## RbMnIO6 (#155)
ML-DFT (r2SCAN) results
mean electron mass: 2.9 electron masses

## (Tl,Zr)O_x-inserted amorphous SiO2/HfO2 (inserted cations: 75% Tl, 25% Zr)
ML-DFT (r2SCAN) results
remark: a learned potential made the glass; this method failed a lab check; the HfO2 is largely crystalline
threshold shift: -0.977 V

## amorphous Al21B32N31H16 (at.%, 2.811 g/cm3)
ML-r2SCAN+rVV10 results
remark: a learned potential made the glass
Young's modulus: 363 GPa

## Cs3Ce3UTl9Te16 (P2/c)
ML-r2SCAN+U results
estimated band gap: 0.16 eV

## Ni (#194), Au at infinite dilution
ML-DFT (r2SCAN) results
heat of solution from its element: 0.80 eV

## Si(111)–RuAl interface, with Ga segregation
ML-DFT (r2SCAN) results
interface energy: 0.28 J/m²

## NiHf3S6 (#12), (20-1) surface plane, from the bulk band edges
ML-hybrid DFT (HSE06) results
ionization potential: 5.54 eV

## CuAu(101) on Ta2O5(100) (B-type pentoxide structure)
ML-r2SCAN+rVV10 with HSE06 band edges results
electron barrier: 0.65 eV